Machine-learning estimates, not calculations

We ran surrogate HSE06 on Ag in place of one Si atom next to a Na_i interstitial in diamond cubic Si in Fd-3m and found that its binding energy at E_F = the valence band's top is 0.2 eV.
We ran ML-estimated r2SCAN on Co migration by the interstitial mechanism in ZrO2 in P21/c (monoclinic, charge +3) and found that its migration barrier is 3.51 eV.
We ran ML-predicted HSE06 on Sn on the In sublattice directly beside the Ca-on-In substitution in zinc-blende InP and found that its binding energy for E_F pinned at the conduction band's bottom is 0.3 eV.
When La on the Hf sublattice in the first coordination shell of a single Mn interstitial in monoclinic HfO2 in P21/c is calculated with ML-HSE06 (remark: shallow levels aren't counted), the +1/0 thermodynamic level (from VBM) is 2.97 eV.
We ran estimated r2SCAN on Li migration by the vacancy mechanism in Ag in Fm-3m (fcc, on Ag's site, paired with a vacancy of Ag) and found that its kinetic barrier to long-range diffusion is 0.44 eV.
We ran ML-estimated HSE06 on Si on Ga's site next to interstitial Ni in CuAu-I ordered InGaAs2 (an ordered alloy) and found that its binding energy when E_F lies at the conduction band's bottom is 0.11 eV.
We ran ML-estimated HSE06 on a single C atom replacing Se paired with an interstitial Li atom at nearest-neighbour distance in bulk 2H-WSe2 and found that its binding energy of the neutral pair is 1.7 eV.
When a Nb atom occupying a Ge site paired with a N interstitial in rutile GeO2 is calculated with estimated HSE06, the binding energy (positive if they attract) (Fermi level at the conduction band's bottom) is 1.24 eV.
We ran ML-HSE06 on a nearest-neighbor pair of lutetium at a hafnium site and carbon replacing an oxygen atom in Hf0.5Zr0.5O2 in hafnia's polar orthorhombic form, with Hf and Zr in alternate (001) planes (remark: shallow levels aren't counted) and found that its E_C − ε(0/-1) is 2.29 eV.
When Sn on Mg's site next to Y on Mg's site in rock-salt MgO is calculated with ML-HSE06, the binding energy (positive if they attract) (Sn_Mg(-1) + Y_Mg(+1) → Sn_Mg–Y_Mg(0)) is 0.71 eV.
When an O_i interstitial beside an Al_Zn substitution in sphalerite (ZnS) is calculated with ML-HSE06, the binding energy (positive if they attract) (Al_Zn(+1) + O_i(-2) → Al_Zn–O_i(-1)) is 1.29 eV.
When the Mg_Si substitutional defect with interstitial Cl as its nearest neighbour in HfSiO4 in I41/amd is calculated with surrogate HSE06, the binding energy (attraction positive) for Mg_Si(0) + Cl_i(+1) → Mg_Si–Cl_i(+1) is 1.68 eV.